# Learned estimates of DFT results for real and hypothetical materials (not first-principles results)

tetragonal AgCd₂AlSe₄ [I-42m], paired Ag-on-Cd and Cd-on-Ag antisites, charge: 0; ML-r2SCAN+rVV10; formation energy of a pair of neighbouring anti-site defects: 0.32 eV
CaTl2O4 [Pnma]; ML-r2SCAN meta-GGA; shear modulus: 39.6 GPa